Machine-learning estimates, not calculations

estimated HSE06 run on N2OSi2 [Cmc2_1, #36], tungsten on the silicon site complexed with titanium on the silicon site finished: binding energy E_b (neutral pair from neutral constituents, energy released on pairing) = 0.39 eV
ML-estimated HSE06 run on C [Fd-3m], interstitial Be next to interstitial Mn finished: binding energy E_b (Be_i^0 + Mn_i^+ ⇌ (Be_i-Mn_i)^+, energy released on pairing) = 2.01 eV
estimated HSE06 run on 2H-MoS2 [P6_3/mmc, #194], hydrogen interstitial complexed with boron on the molybdenum site finished: binding energy E_b (B_Mo^2- + H_i^+ ⇌ (B_Mo-H_i)^-, energy released on pairing) = 1.94 eV
surrogate r2SCAN run on α-quartz O2Si, hydrogen interstitial migration, 1+ charge state finished: migration barrier = 0.59 eV
ML-predicted HSE06 run on diamond cubic Si [Fd-3m], Se on Si's site next to interstitial Fe finished: binding energy E_b (E_F at midgap, energy released on pairing) = 0.26 eV
estimated HSE06 run on fluorite-type CaF2, zirconium interstitial migration, 4+ charge state finished: migration barrier = 2.98 eV
surrogate HSE06 run on tungstenite (S2W) [P6_3/mmc, #194], tungsten vacancy complexed with chlorine on the sulfur site finished: binding energy E_b (Cl_S^0 + V_W^2- ⇌ (Cl_S-V_W)^2-, energy released on pairing) = 2.45 eV
estimated HSE06 run on bixbyite In2O3, oxygen vacancy complexed with molybdenum on the indium site (remark: shallow levels aren't counted) finished: ε(+/2+) − E_v = 2.16 eV
surrogate r2SCAN run on Au [Fm-3m], Ta migration by the vacancy mechanism, fcc, on Au's site, paired with a vacancy of Au finished: migration barrier = 1.02 eV
ML-predicted HSE06 run on A-type La2O3, beryllium interstitial complexed with phosphorus on the lanthanum site finished: binding energy E_b (P_La^0 + Be_i^0 ⇌ (P_La-Be_i)^0, energy released on pairing) = 1.41 eV
ML-HSE06 run on 2H-Se2W, calcium on the tungsten site complexed with aluminum on the tungsten site finished: binding energy E_b (Al_W^0 + Ca_W^0 ⇌ (Al_W-Ca_W)^0, energy released on pairing) = 1.31 eV
ML-predicted r2SCAN run on Ag [Fm-3m], Zr migration by the vacancy mechanism, fcc, on Ag's site, paired with a vacancy of Ag finished: migration barrier = 0.7 eV
ML-estimated HSE06 run on tetragonal O3SrTi, tantalum on the titanium site complexed with gallium on the strontium site finished: binding energy E_b (neutral pair from neutral constituents, energy released on pairing) = 0.29 eV
estimated r2SCAN run on zinc-blende AlAs, germanium interstitial migration, 1+ charge state finished: migration barrier = 0.92 eV
ML-estimated HSE06 run on α-quartz GeO2 [P3121], Sc on Ge's site next to Sr on Ge's site (remark: shallow levels aren't counted) finished: ε(-/0) − E_v = 2.19 eV
surrogate HSE06 run on 2H-AlN, nickel interstitial complexed with the nitrogen vacancy finished: binding energy E_b (V_N^+ + Ni_i^0 ⇌ (V_N-Ni_i)^+, energy released on pairing) = 1.19 eV
ML-predicted HSE06 run on rock-salt MgO, yttrium on the magnesium site complexed with sulfur on the oxygen site finished: binding energy E_b (S_O^0 + Y_Mg^0 + e⁻ ⇌ (S_O-Y_Mg)^-, energy released on pairing) = 0.29 eV
ML-estimated HSE06 run on HfO4Si [I4_1/amd, #141], manganese on the silicon site complexed with lutetium on the silicon site (remark: shallow levels aren't counted) finished: ε(2-/-) − E_v = 3.37 eV
ML-predicted HSE06 run on monoclinic HfO2 [P2_1/c, #14], interstitial oxygen complexed with sodium on the hafnium site finished: binding energy E_b (neutral pair from neutral constituents, energy released on pairing) = 1.84 eV
ML-estimated HSE06 run on α-Al2O3, copper interstitial complexed with fluorine on the oxygen site (remark: shallow levels aren't counted) finished: E_c − ε(0/2+) = 1.88 eV
estimated r2SCAN run on rhombohedral AlLaO3, bromine interstitial migration, 3+ charge state finished: migration barrier = 2.18 eV
ML-predicted HSE06 run on zinc-blende TeZn, tin interstitial migration, 2+ charge state finished: migration barrier = 1.02 eV
ML-HSE06 run on 3C-CSi, potassium–vacancy pair moving on the carbon sublattice, 1+ charge state finished: migration barrier = 5.38 eV
surrogate HSE06 run on GaInO4Zn [P2/m, #10], beryllium on the gallium site complexed with beryllium on the gallium site, ordered alloy (remark: shallow levels aren't counted) finished: ε(0/+) − E_v = 0.49 eV